ML estimates for possibly hypothetical materials (not calculations):

compound; space group; functional; result
cadmium orthosilicate; R-3; ML-r2SCAN, quasi-harmonic to first order; mean linear thermal expansion at 300 K by r2SCAN 0.7 10⁻⁶/K
Mg6SiO8; P-1; ML-r2SCAN, quasi-harmonic to first order; mean linear thermal expansion at 300 K by r2SCAN 10.2 10⁻⁶/K
TlPu(CO3)2; C2/c; ML-r2SCAN, quasi-harmonic to first order; mean linear thermal expansion at 300 K by r2SCAN 13.5 10⁻⁶/K
Zr3Cu4Ga4; Immm; ML-r2SCAN, quasi-harmonic to first order; mean linear thermal expansion at 300 K by r2SCAN 11.5 10⁻⁶/K
Cs6TlGaSb4; P-1; ML-r2SCAN, quasi-harmonic to first order; mean linear thermal expansion at 300 K by r2SCAN 29.7 10⁻⁶/K
YZr5Ni2TeC3; C2/m; ML-r²SCAN; mean linear thermal expansion at 300 K 7.8 ppm/K
W2O3S; P-6m2; ML-r2SCAN+rVV10; mean linear thermal expansion at 300 K 5.6 ppm/K
LiBa2Pd; R3m; ML-r2SCAN, quasi-harmonic to first order; mean linear thermal expansion at 300 K by r2SCAN 19.7 10⁻⁶/K
CrNb3B8; P6/mmm; ML-r2SCAN, quasi-harmonic to first order; mean linear thermal expansion at 300 K by r2SCAN 5.9 10⁻⁶/K
MgNiSn; Pnma; ML-r²SCAN; mean linear thermal expansion at 300 K 15.5 ppm/K
Nb5Pd4Ga4; I4/m; ML-r2SCAN, quasi-harmonic to first order; mean linear thermal expansion at 300 K by r2SCAN 9.3 10⁻⁶/K
Cu2InGaSe4; I-4; ML-r²SCAN; mean linear thermal expansion at 300 K 9.4 ppm/K